Rough figures, taken from calculations and perturbed at random.

Q: What is the approximate DFT-HSE06 segregation energy (from the interior of In0.5Al0.5As) for the In0.5Al0.5As/In0.5Ga0.5As(001) heterojunction with an interfacial Cu interstitial (1.44·10¹⁴ at./cm²)? A: 0.06 eV.
Modelling P63/mmc Nb4AlC3(0001) on Fm-3m GeTe(111) (remark: this method failed a lab check: work of separation) with approximate r2SCAN+rVV10, one finds that the work of separation is 2.61 J/m².
The approximate r2SCAN+rVV10 prediction for the unrelaxed work of separation of the RhTe2–ZrS3 monolayer interface is about 0.35 J/m².
The approximate PBE0 value of the transition level above valence band (+2/+1) for the F–Sc complex (F_{O}–Sc_{Mg}) in magnesium oxide (MgO) is 6.21 eV.
With approximate DFT-r2SCAN, the segregation energy (from the interior of In0.25Ga0.75N) for substitutional Be on the Ga or In site at the In0.25Ga0.75N/GaN(0001) heterointerface (0.95·10¹⁴ at./cm²) is 0.14 eV.
For the C–N complex (C_{Al}–N_{O}) in sapphire (alumina), the binding energy (positive if they attract) (Fermi level at mid-gap) at the approximate DFT-HSE06 level of theory is 2.81 eV.
For the B–Mn complex (B_{Si}–Mn_{i}) in silicon (Si), the binding energy (positive if they attract) (B_Si(-1) + Mn_i(+2) → B_Si–Mn_i(+1)) expected from approximate DFT-r2SCAN is about 0.99 eV.
